W2C(111) covered by Tl(0001)
functional: ML-r2SCAN+rVV10
film–substrate separation: 1.8 angstrom

Si-terminated CoSi(111) covered by Bi(0001)
functional: ML-r2SCAN+rVV10
film–substrate separation: 1.5 angstrom